Learned estimates of DFT results for materials that may not exist (not simulated directly)

Calculations on LaAgZnAl2 (space group I-4m2) with ML-r²SCAN yield an interband contribution to ε_2 at 1.5 eV of 16.7. With ML-r²SCAN, we obtain for Nb3NiSi2 (space group Pnma) an interband contribution to ε_2 at 1.5 eV of 28.6. Calculations on scandium disilicide (ScSi2) (space group Amm2) with ML-r²SCAN yield an interband contribution to ε_2 at 1.5 eV of 22.4. Calculations on Hf6MoRu5 (space group Cmmm) with ML-r²SCAN yield an interband contribution to ε_2 at 1.5 eV of 21.0. With ML-r²SCAN, we obtain for Co2RuAl4 (space group I4/mmm) an interband contribution to ε_2 at 1.5 eV of 26.7. With ML-r²SCAN, we obtain for TiZnMnGa (space group Pmmm) an interband contribution to ε_2 at 1.5 eV of 22.7. Calculations on Cu3Bi2Ir4O12 (space group R-3) with ML-r²SCAN yield an interband contribution to ε_2 at 1.5 eV of 3.26. Calculations on LaIn9B18 (space group R-3m) with ML-r²SCAN yield an interband contribution to ε_2 at 1.5 eV of 23.9. Calculations on BaMg3Ni (space group Pm-3m) with ML-r²SCAN yield an interband contribution to ε_2 at 1.5 eV of 11.9. With ML-r²SCAN, we obtain for Ba2In5Sb (space group I4mm) an interband contribution to ε_2 at 1.5 eV of 27.3. Calculations on Y2PdGa4Al3 (space group P-4m2) with ML-r²SCAN yield an interband contribution to ε_2 at 1.5 eV of 33.2. Calculations on NdCu2P4 (space group Fddd) with ML-r²SCAN yield an interband contribution to ε_2 at 1.5 eV of 10.3.